ML estimates (not first-principles results).

[ML-r2SCAN+rVV10 with HSE06 band edges] Fm-3m CaF2(111) on R-3c Al2O3(01-12), fit 2: CBO (CaF2 − Al2O3) = -1.26 eV
[ML-r2SCAN+rVV10 with HSE06 band edges] cubic CoCr2O4(100)/orthorhombic Ca3SiO(001) junction: CBO (CoCr2O4 − Ca3SiO) = 0.82 eV
[ML-r2SCAN+rVV10 with HSE06 band edges] tetragonal InGaP2(100) [zincblende (110)]/orthorhombic CaTiO3(100) junction: CBO (InGaP2 − CaTiO3) = 1.13 eV
[ML-r2SCAN+rVV10 with HSE06 band edges] P4/mbm KAlF4(001) on Pn-3m Cu2O(110): CBO (KAlF4 − Cu2O) = 2.76 eV
[ML-r2SCAN+rVV10 with HSE06 band edges] SiO2(101) [I-42d]/trigonal Te(10-10) junction: CBO (SiO2 − Te) = 3.11 eV
[ML-r2SCAN+rVV10 with HSE06 band edges] cubic ScPdSb(110)/tetragonal MgH2(100) junction, lattice match 3: CBO (ScPdSb − MgH2) = -0.90 eV
[ML-r2SCAN+rVV10 with HSE06 band edges] cubic PbSe(111)/tetragonal Ga2Te5(121) junction, lattice match 2: CBO (PbSe − Ga2Te5) = -0.02 eV
[ML-r2SCAN+rVV10 with HSE06 band edges] Pnma SrZrO3(010) on Fd-3m ZnGa2O4(100): CBO (SrZrO3 − ZnGa2O4) = 1.99 eV
[ML-r2SCAN+rVV10 with HSE06 band edges] trigonal MgI2(0001)/monoclinic AlWO4(20-1) junction: CBO (MgI2 − AlWO4) = 2.61 eV
[ML-r2SCAN+rVV10 with HSE06 band edges] tetragonal ZrO2(001)/cubic GaP(110) junction: CBO (ZrO2 − GaP) = -0.10 eV
[ML-r2SCAN+rVV10 with HSE06 band edges] rocksaline MgMoN2(10-12)/tetragonal PbTiO3(100) junction: CBO (MgMoN2 − PbTiO3) = 0.81 eV
[ML-r2SCAN+rVV10 with HSE06 band edges] cubic SrF2(111)/cubic BaSnO3(100) junction, lattice match 2: CBO (SrF2 − BaSnO3) = 3.73 eV
[ML-r2SCAN+rVV10 with HSE06 band edges] cubic ZnSe(110)/tetragonal Cu2HgSiTe4(110) junction: CBO (ZnSe − Cu2HgSiTe4) = 0.73 eV
[ML-r2SCAN+rVV10 with HSE06 band edges] cubic SrS(100)/orthorhombic Ca3VN3(100) junction: CBO (SrS − Ca3VN3) = -0.42 eV
[ML-r2SCAN+rVV10 with HSE06 band edges] tetragonal CsAuCl3(112)/orthorhombic YCuS2(100) junction: CBO (CsAuCl3 − YCuS2) = -2.26 eV
[ML-r2SCAN+rVV10 with HSE06 band edges] cubic CaSe(100)/hexagonal ZnO(0001)B junction, lattice match 3: CBO (CaSe − ZnO) = 1.64 eV
[ML-r2SCAN+rVV10 with HSE06 band edges] cubic RuSi(110)/orthorhombic Au2O3(010) junction: CBO (RuSi − Au2O3) = -0.44 eV
[ML-r2SCAN+rVV10 with HSE06 band edges] tetragonal Cu2ZnSnSe4(100)/Au(100) [Fd-3m] junction, lattice match 2: CBO (Cu2ZnSnSe4 − Au) = -0.32 eV
[ML-r2SCAN+rVV10 with HSE06 band edges] tetragonal HfO2(001)/cubic BeS(100) junction: CBO (HfO2 − BeS) = -0.66 eV
[ML-r2SCAN+rVV10 with HSE06 band edges] Pnma GdGaO3(100) on Fm-3m Xe(110) (remark: 4f levels left out): CBO (GdGaO3 − Xe) = -0.70 eV
[ML-r2SCAN+rVV10 with HSE06 band edges] I41/a SrMoO4(112) on R-3m KLuS2(10-14), fit 3: CBO (SrMoO4 − KLuS2) = -0.98 eV
[ML-r2SCAN+rVV10 with HSE06 band edges] cubic CdS(100)/trigonal Ce2N2Se(01-11) junction: CBO (CdS − Ce2N2Se) = -0.11 eV
[ML-r2SCAN+rVV10 with HSE06 band edges] CsCl-type TlCl(100)/cubic BaF2(111) junction: CBO (TlCl − BaF2) = -2.90 eV
[ML-r2SCAN+rVV10 with HSE06 band edges] Cmce P(010) on Fm-3m KBr(110): CBO (P − KBr) = -3.01 eV
[ML-r2SCAN+rVV10 with HSE06 band edges] R-3m RbTbS2(10-14) on Fm-3m CeO2(111) (remark: 4f levels left out): CBO (RbTbS2 − CeO2) = 1.33 eV
[ML-r2SCAN+rVV10 with HSE06 band edges] F-43m NbRuSb(110) on Cmcm CaSO4(100): CBO (NbRuSb − CaSO4) = -2.65 eV
[ML-r2SCAN+rVV10 with HSE06 band edges] Fm-3m PbSe(110) on F-43m CdTe(110): CBO (PbSe − CdTe) = -0.58 eV
[ML-r2SCAN+rVV10 with HSE06 band edges] orthorhombic AlInN2(010) [wurtzite (10-10)]/cubic Ge(100) junction: CBO (AlInN2 − Ge) = -0.12 eV
[ML-r2SCAN+rVV10 with HSE06 band edges] monoclinic PaOBr3(001)/rhombohedral ZnSnF6(01-12) junction: CBO (PaOBr3 − ZnSnF6) = 0.80 eV
[ML-r2SCAN+rVV10 with HSE06 band edges] Fm-3m AgCl(100) on Fm-3m LaN(100): CBO (AgCl − LaN) = 0.61 eV
[ML-r2SCAN+rVV10 with HSE06 band edges] P42/mnm TiO2(110) on Pm-3m CsCl(110): CBO (TiO2 − CsCl) = -3.49 eV
[ML-r2SCAN+rVV10 with HSE06 band edges] monoclinic Zn2V2O7(110)/trigonal HfS2(0001) junction: CBO (Zn2V2O7 − HfS2) = 0.00 eV